At the ML-HSE06 on a learned potential's paths level, O migration by the vacancy mechanism in Mn3Cr2Cu2GeO12 (P21/c) (charge: -2, path: the easiest) shows a migration barrier of 0.90 eV.
According to ML-HSE06 on a learned potential's paths, selenium vacancy diffusion in La2Se3 (R-3m) (ion charge: -2, path: the easiest) has a migration barrier of 1.00 eV.
According to ML-r2SCAN+U on a learned potential's paths, bromine vacancy diffusion in HfLaBr3 (Pnma) (ion charge: -2, path: the easiest) has a migration barrier of 0.91 eV.
At the ML-r2SCAN on a learned potential's paths level, Ca migration by the vacancy mechanism in CaIrO3 (Cmcm) (path: the easiest) shows a migration barrier of 1.28 eV.
At the ML-r2SCAN on a learned potential's paths level, O_i migration in Re2SnO8 (P-3m1) (ion charge: 2, path: the easiest) shows a migration barrier of 0.74 eV.
According to ML-HSE06 on a learned potential's paths, Zn migration by the vacancy mechanism in Zn2SnO4 (R-3) (charge: 2, path: the easiest) has a migration barrier of 0.80 eV.
According to ML-r2SCAN on a learned potential's paths, copper vacancy diffusion in Cu3Co (P-6m2) (path: the easiest) has a migration barrier of 0.70 eV.
At the ML-HSE06 on a learned potential's paths level, oxygen vacancy diffusion in LiBi3O8 (P2) (ion charge: -2, path: the easiest) shows a migration barrier of 0.80 eV.
According to ML-r2SCAN on a learned potential's paths, nitrogen vacancy diffusion in Mg3La2N4 (Pmm2) (ion charge: -3, path: the easiest) has a migration barrier of 1.34 eV.
At the ML-HSE06 on a learned potential's paths level, zinc vacancy diffusion in Zn3CdSe4 (P-43m) (ion charge: 2, path: the easiest) shows a migration barrier of 1.24 eV.
At the ML-HSE06 on a learned potential's paths level, Ni migration by the vacancy mechanism in ZnNiSi2O6 (C2/c) (charge: 2, path: the easiest) shows a migration barrier of 1.71 eV.
At the ML-HSE06 on a learned potential's paths level, K migration by the interstitial mechanism in KHg5Cl11 (C2/m) (charge: 1, path: the easiest) shows a migration barrier of 0.59 eV.
At the ML-r2SCAN+U on a learned potential's paths level, O migration by the vacancy mechanism in ZnV3O(PO4)3 (P21) (charge: 2, path: the easiest) shows a migration barrier of 0.74 eV.
At the ML-r2SCAN+rVV10 on a learned potential's paths level, hydrogen vacancy diffusion in C12H17PS (P1) (ion charge: 2, path: the easiest) shows a migration barrier of 0.59 eV.
At the ML-r2SCAN+rVV10 on a learned potential's paths level, N migration by the vacancy mechanism in C13H18N2O7 (P1) (charge: -1, path: the easiest) shows a migration barrier of 1.19 eV.
At the ML-r2SCAN on a learned potential's paths level, carbon vacancy diffusion in Zr4C3 (I4_132) (path: the easiest) shows a migration barrier of 3.85 eV.
At the ML-r2SCAN+rVV10 on a learned potential's paths level, magnesium vacancy diffusion in Mg2EuSb2 (P-3m1) (ion charge: 3, path: the easiest) shows a migration barrier of 0.89 eV.
At the ML-r2SCAN on a learned potential's paths level, C migration by the interstitial mechanism in C29H4 (P-3m1) (path: the easiest) shows a migration barrier of 0.83 eV.
According to ML-r2SCAN on a learned potential's paths, titanium vacancy diffusion in A15 PdTi3 (path: the easiest) has a migration barrier of 0.41 eV.
According to ML-r2SCAN on a learned potential's paths, carbon vacancy diffusion in Fe5B12W10C2N (P4/mmm) (path: the easiest) has a migration barrier of 3.38 eV.
At the ML-r2SCAN on a learned potential's paths level, Co migration by the vacancy mechanism in CoNi3Ga4 (Im-3m) (path: the easiest) shows a migration barrier of 1.85 eV.
According to ML-HSE06 on a learned potential's paths, Mg_i migration in MgO (P6_3mc) (ion charge: 2, path: the easiest) has a migration barrier of 0.99 eV.
According to ML-r2SCAN on a learned potential's paths, carbon vacancy diffusion in TiHf3C4 (Pm-3m) (path: the easiest) has a migration barrier of 4.19 eV.
According to ML-r2SCAN+rVV10 on a learned potential's paths, Cu_i migration in CuDySrTe3 (Cmcm) (ion charge: 1, path: the easiest) has a migration barrier of 0.64 eV.
At the ML-HSE06 on a learned potential's paths level, Ag migration by the vacancy mechanism in Ba2Ag2SeSF2 (P4mm) (charge: 1, path: the easiest) shows a migration barrier of 0.12 eV.
According to ML-r2SCAN on a learned potential's paths, strontium vacancy diffusion in Sr (Im-3m) (path: the easiest) has a migration barrier of 0.28 eV.
According to ML-r2SCAN+U on a learned potential's paths, Ca_i migration in Ca2GeVO6 (P2_1/c) (ion charge: 2, path: the easiest) has a migration barrier of 0.64 eV.
At the ML-r2SCAN on a learned potential's paths level, oxygen vacancy diffusion in TaLaO4 (C2/m) (ion charge: -2, path: the easiest) shows a migration barrier of 0.48 eV.
According to ML-HSE06 on a learned potential's paths, oxygen vacancy diffusion in Bi3La2B3O12 (P-1) (ion charge: -2, path: the easiest) has a migration barrier of 0.58 eV.
According to ML-HSE06 on a learned potential's paths, O migration by the vacancy mechanism in BaNb2O6 (C2221) (charge: -2, path: the easiest) has a migration barrier of 0.84 eV.
At the ML-r2SCAN on a learned potential's paths level, Ga_i migration in Ga2Zn4Sc (Cmmm) (path: the easiest) shows a migration barrier of 0.29 eV.
At the ML-HSE06 on a learned potential's paths level, calcium vacancy diffusion in SnCa3O4 (R3m) (ion charge: 2, path: the easiest) shows a migration barrier of 1.03 eV.